{"formula": "Al2 O3", "sg": "R-3c", "case": "hafnium replacing aluminum", "xc": "ML-r²SCAN with HSE06 band edges", "remark": "further charges may be stable", "transition level above valence band (+1/0) [eV]": 6.92}
{"formula": "ZnAl2Se4", "sg": "Fd-3m", "case": "interstitial H", "xc": "ML-HSE06 hybrid DFT", "remark": "further charges may be stable", "transition level above valence band (+1/0) [eV]": 1.64}
{"formula": "Al1 F3", "sg": "R-3c", "case": "oxygen replacing fluorine", "xc": "ML-r²SCAN with HSE06 band edges", "remark": "further charges may be stable", "transition level above valence band (+1/0) [eV]": 2.10}
{"formula": "Be4VO5", "sg": "P3m1", "case": "Ni on V's site", "xc": "ML-HSE06 hybrid DFT", "remark": "further charges may be stable", "transition level above valence band (+1/0) [eV]": 0.42}
{"formula": "Al1 In1 Ni1 O4", "sg": "Imma", "case": "native indium interstitial", "xc": "ML-r²SCAN with HSE06 band edges", "remark": "further charges may be stable", "transition level above valence band (+1/0) [eV]": 3.36}
{"formula": "C1 O3 Sr1", "sg": "R3c", "case": "chlorine replacing oxygen", "xc": "ML-r²SCAN with HSE06 band edges", "remark": "further charges may be stable", "transition level above valence band (+1/0) [eV]": 3.60}
{"formula": "N", "sg": "Fd-3m", "case": "platinum interstitial defect", "xc": "ML-HSE06 hybrid DFT", "remark": "further charges may be stable", "transition level above valence band (+1/0) [eV]": 3.38}
{"formula": "Mg1 O4 Se1", "sg": "Cmcm", "case": "fluorine replacing oxygen", "xc": "ML-r²SCAN with HSE06 band edges", "remark": "further charges may be stable", "transition level above valence band (+1/0) [eV]": 2.49}